The tabulated ML-estimated shear wave velocity of LaClO2 [Pmn21] is 2624 m/s.